Estimates for ideal, clean interfaces

ML-estimated r²SCAN+rVV10 predicts that Pm-3n Nb3Pt(111) on C2/m AlNbO4(001) (remark: this method failed a lab check: work of separation) has a work of separation of 1.5 J/m². ML-estimated r²SCAN+rVV10 gives Pm-3n Nb3Au(100) on C2221 Y3TaO7(010) (remark: this method failed a lab check: work of separation) a work of separation of 1.9 J/m². ML-estimated r²SCAN+rVV10 predicts that cubic ZrRh₃(110) on top of tetragonal Mo₅Si₃(110) has a work of separation of 4.7 J/m². ML-estimated r²SCAN+rVV10 predicts that B2 HoRh(111) on top of hexagonal LaCu₂(101̄1) has a work of separation of 2.9 J/m². ML-estimated r²SCAN+rVV10 predicts that rhombohedral LaCuO₃(112̄0) on top of orthorhombic ScSi(010) has a work of separation of 4 J/m². ML-estimated r²SCAN+rVV10 gives Rh(001) on VC(110) (remark: this method has passed no lab check, and failed one on pairs that react) a work of separation of 5.2 J/m². ML-estimated r²SCAN+rVV10 predicts that cubic AuZn(100) on top of cubic Ta₃Al₂C(100) has a work of separation of 3.7 J/m². ML-estimated r²SCAN+rVV10 gives I4/mcm CuAl2(101) on Pmc21 ScAlN2(100) [wurtzite (11-20)] (remark: this method failed a lab check: work of separation) a work of separation of 2 J/m².